Surrogate-model predictions

formula  functional  remark  work of separation [J/m²]
Co₂FeAl(110) with an Ag₂F(101̄0) overlayer  surrogate r2SCAN+rVV10  -  2.09
Hf₅Te₄(110) with an YRh₂(110) overlayer  surrogate r2SCAN+rVV10  -  2.33
KF(100) with a PtF₄(010) overlayer  surrogate r2SCAN+rVV10  -  0.3
NbIr(100) with a tetragonal MoO₂(001) overlayer  surrogate r2SCAN+rVV10  -  3.65
P63/mmc C(0001) on P63/mmc BaAgP(0001)  surrogate r2SCAN+rVV10  this method failed a lab check: work of separation  0.53
CoAl(110) on Zr-ended Zr2SnC(0001) (211 MAX structure)  surrogate r2SCAN+rVV10  this method has passed no lab check, and failed one on pairs that react  4.22
ScSi(111) with a NiGe(101) overlayer  surrogate r2SCAN+rVV10  -  2.91
I-42d AgGaTe2(110) on P-3m1 CaCd2P2(0001)  surrogate r2SCAN+rVV10  -  0.47
Pm-3m FeNi3(100) on Pa-3 FeS2(100)  surrogate r2SCAN+rVV10  this method failed a lab check: work of separation  2.69
TaAs₂(201̄) with a LiPd(101̄1) overlayer  surrogate r2SCAN+rVV10  -  2.28
P-3m1 MgBr2(0001) on I41/amd HfSiO4(101)  surrogate r2SCAN+rVV10  -  0.41
W-ended W₂B(001)/V(110) interface  surrogate r2SCAN+rVV10  this method has passed no lab check, and failed one on pairs that react  6.12
MgAl₂O₄(110) with a NbIr₃(110) overlayer  surrogate r2SCAN+rVV10  this method failed a lab check: work of separation  2.13
Li₂Te(111) with a ScSe(100) overlayer  surrogate r2SCAN+rVV10  this method failed a lab check: work of separation  0.46
Fm-3m Ca(111) on I4/mmm TiH2(112)  surrogate r2SCAN+rVV10  -  1.44
LiCl(100) with a ZrS₃(001) overlayer  surrogate r2SCAN+rVV10  -  0.24
InPO₄(011) with a HfMo₂(100) overlayer  surrogate r2SCAN+rVV10  this method failed a lab check: work of separation  3.12
monoclinic HfO₂(111̄) with a Bi(011̄2) overlayer  surrogate r2SCAN+rVV10  this method failed a lab check: work of separation  0.44
Be₂C(111) with an AlP(111)A overlayer  surrogate r2SCAN+rVV10  -  0.81
Ta-ended Ta₂B(001)/Al(001) interface  surrogate r2SCAN+rVV10  this method has passed no lab check, and failed one on pairs that react  3.73
BeO(0001)A with an AlB₂(0001) overlayer  surrogate r2SCAN+rVV10  this method failed a lab check: work of separation  2.45
TiPtGe(100) with a HoTe(100) overlayer  surrogate r2SCAN+rVV10  this method failed a lab check: work of separation  1.99
BaTiSi₃O₉(0001) with a hexagonal La(0001) overlayer  surrogate r2SCAN+rVV10  this method failed a lab check: work of separation  1.82
TmTl(111) with an Ag(100) overlayer  surrogate r2SCAN+rVV10  -  1.91
Sr₂Ge(100) with a BeSiN₂(010) overlayer  surrogate r2SCAN+rVV10  -  1.45
HgIn(112̄0) with a Ni₃Sn₄(001) overlayer  surrogate r2SCAN+rVV10  -  1.46
cubic TaN(100) with a Bi₂Ru₂O₇(110) overlayer  surrogate r2SCAN+rVV10  -  3.42
CaBr₂(110) with a Nb(100) overlayer  surrogate r2SCAN+rVV10  this method failed a lab check: work of separation  0.61
LaS(100) with a Ta₄N₅(100) overlayer  surrogate r2SCAN+rVV10  -  1.83
BeSe(100) with a VTc(111) overlayer  surrogate r2SCAN+rVV10  this method failed a lab check: work of separation  2.33
P63/mmc Mg(0001) on Pm-3m ScF3(110)  surrogate r2SCAN+rVV10  this method failed a lab check: work of separation  0.46
RbH(100) with a Ge₄As₂Te₇(0001) overlayer  surrogate r2SCAN+rVV10  -  0.24